ML-r2SCAN predicts that the (11-23) facet of calcium cyanate (CaC2O2N2) [R3c] has an E_SS − E_V (filled surface states) of 0.339 eV.